Surrogate-model predictions

We ran ML-predicted HSE06 on P replacing a Hf atom next to Ta at a Hf site in monoclinic HfO2 (remark: shallow levels aren't counted) and found that its transition level above valence band (+2/0) is 3.91 eV.